Estimated by a model fitted to DFT

When P63/mmc Co(10-10) on P-3m1 SrZn2P2(0001) is calculated with ML-estimated r2SCAN+rVV10 (remark: this method failed a lab check: work of separation), the work of separation is 2.1 J/m2. When TmAu(100) [Pm-3m] deposited on Mg2Sn(110) [Fm-3m] is calculated with ML-estimated r2SCAN+rVV10 (remark: this method failed a lab check: work of separation), the work of separation is 1.9 J/m2. When K(110) on top of BaO-ended BaZrO3(001) is calculated with ML-estimated r2SCAN+rVV10 (remark: this method failed a lab check: a work of adhesion's change between two substrates), the work of separation is 0.3 J/m2. When Ba3As2O8(01-12) [R-3m] deposited on LaScO3(001) [Pnma] is calculated with ML-estimated r2SCAN+rVV10, the work of separation is 1.4 J/m2.